Machine-learning estimates, not calculations

{"compound": "Ga(010) on a NiSi(111) substrate", "method": "ML-predicted r²SCAN+rVV10", "remark": "this method has passed no lab check, and failed one on pairs that react", "work of separation [J/m^2]": 2.4}
{"compound": "Pa-3 PdAs2(111) on R-3m TlSbTe2(0001)", "method": "ML-predicted r²SCAN+rVV10", "remark": "this method failed a lab check: work of separation", "work of separation [J/m^2]": 0.8}
{"compound": "C2/m Gd3BiO3(100) on P4/nmm BaHfN2(001)", "method": "ML-predicted r²SCAN+rVV10", "work of separation [J/m^2]": 1}
{"compound": "MgTi2O5(110) with an Ir3Si(001) overlayer", "method": "ML-predicted r²SCAN+rVV10", "remark": "this method failed a lab check: work of separation", "work of separation [J/m^2]": 1.5}
{"compound": "SrF2(110) with a Ti2AlN(0001) overlayer", "method": "ML-predicted r²SCAN+rVV10", "remark": "this method failed a lab check: work of separation", "work of separation [J/m^2]": 0.6}
{"compound": "PtCoO2(0001) with a NbSi2(10-10) overlayer", "method": "ML-predicted r²SCAN+rVV10", "work of separation [J/m^2]": 5.9}
{"compound": "ZrTe2(0001) with a Cu3Al(021) overlayer", "method": "ML-predicted r²SCAN+rVV10", "work of separation [J/m^2]": 0.8}
{"compound": "I4/mmm Pt2Si(100) on Fm-3m Au(111)", "method": "ML-predicted r²SCAN+rVV10", "work of separation [J/m^2]": 2.5}
{"compound": "In(101) on a CaMoO4(112) substrate", "method": "ML-predicted r²SCAN+rVV10", "remark": "this method failed a lab check: a work of adhesion's change between two substrates", "work of separation [J/m^2]": 0.4}
{"compound": "Mg(10-11) with an Al(100) overlayer", "method": "ML-predicted r²SCAN+rVV10", "work of separation [J/m^2]": 1.6}
{"compound": "NiO(100) with a NaBr(100) overlayer", "method": "ML-predicted r²SCAN+rVV10", "work of separation [J/m^2]": 0.5}
{"compound": "VB2(10-12) with an AuZn(110) overlayer", "method": "ML-predicted r²SCAN+rVV10", "work of separation [J/m^2]": 2.9}
{"compound": "LaZn5(10-10) with a PrMg(100) overlayer", "method": "ML-predicted r²SCAN+rVV10", "work of separation [J/m^2]": 2.3}
{"compound": "InGaN2(010) [wurtzite (10-10)] with a Sr3BiN(100) overlayer", "method": "ML-predicted r²SCAN+rVV10", "work of separation [J/m^2]": 1.8}
{"compound": "BaCeO3(001) with a Na(110) overlayer", "method": "ML-predicted r²SCAN+rVV10", "remark": "this method failed a lab check: work of separation", "work of separation [J/m^2]": 0.7}
{"compound": "HfC(100) with a LaPd3(100) overlayer", "method": "ML-predicted r²SCAN+rVV10", "work of separation [J/m^2]": 2.8}